A fitted model's guesses for possibly hypothetical materials (not first-principles results)

Compound & Space group & Method & Elastic constant (C66) [GPa] \\
\hline
V5Mn4Pd & P4/mmm & ML-DFT-r2SCAN & 72.0 \\
CsNa2Li3Zn3Te6 & P21 & ML-DFT-r2SCAN & 14.6 \\